Neural-network predictions for known or invented materials (not first-principles results)

With ML-r²SCAN+rVV10, we obtain for Li2Ni3Bi2P2 (space group P4/nmm, #129) a ΔEf of -0.43 eV atom⁻¹. With ML-HSE06 hybrid DFT, we obtain for Ra11W4O23 (space group P1, #1) a predicted band gap of 4.05 eV. With an ML model of the study of adsorption in HSE06+D4 (starting from r²SCAN's structures), we obtain for the (1 1 1) surface of Bi2In4O9 (space group Pbam, #55) an energy change on fluorine adsorption using the HSE06 hybrid functional with Grimme's D4 dispersion of 0.97 eV. With ML-r²SCAN+rVV10, we obtain for paired S-on-Sb and Sb-on-S antisites in Sc3Sb2S (space group P-3m1, #164) (charge: 0) a ΔE for site exchange of a nearby atom pair of 0.68 eV. With ML-r2SCAN meta-GGA, we obtain for Pd4Ag3Hg (space group C2/m, #12) a predicted band gap of 0.00 eV. With an ML model of a learned potential, we obtain for a-Te-Ge-Se-Si (28 at.% Ge, 15 at.% Se and 7 at.% Si, balance Te) a ρ of 4.84 g/cc. Calculations on CuNiSe2 (space group P1, #1) with ML-r2SCAN meta-GGA yield a clamped-ion permittivity ε∞ computed with the r2SCAN functional of 18.5. Calculations on TiO2(101) (I41/amd)/monoclinic As2Te3(001) with ML-r²SCAN+rVV10 with HSE06 band edges yield a valence-band edge of TiO2 above that of As2Te3 of -3.22 eV. With ML-r²SCAN+rVV10, we obtain for Cs6AgCl5 (space group C2/m, #12) a mh of 13.4 m0. With ML-r²SCAN+rVV10, we obtain for the (1-11) surface of Ba7Li2Ce8N16 (space group P-1) (from the bulk band edges) an IP of 2.64 eV. With ML-r²SCAN+rVV10, we obtain for W(110) deposited on Ti-terminated Ti2GaC(0001) (211 MAX type) (remark: this method failed a lab check) an interfacial work of separation of 5.59 J m⁻². With ML-r²SCAN with HSE06's shift, we obtain for amorphous Si84Al16 oxynitride with 40% N (remark: a learned potential made the glass; this method failed a lab check) a predicted Tauc-plot optical bandgap of 5.40 eV. Calculations on the a-SiO2/TiCd interface with ML-r2SCAN meta-GGA (remark: a learned potential made the glass; this method failed a lab check) yield a Φm,eff of 3.77 eV. Calculations on the (1 0 0) surface of SrCoF4 (space group I4/mcm, #140) (from the bulk band edges) with ML-HSE06 hybrid DFT yield an IP of 7.59 eV. With ML-HSE06 hybrid DFT, we obtain for SrZn2InP (space group I4mm) a predicted band gap of 0.00 eV. Calculations on the (0 1 1) surface of Pd5Sn2 (space group Pnma, #62) with an ML model of the study of adsorption in HSE06 (starting from r²SCAN's structures) yield a H adsorption energy (HSE06) of -0.52 eV.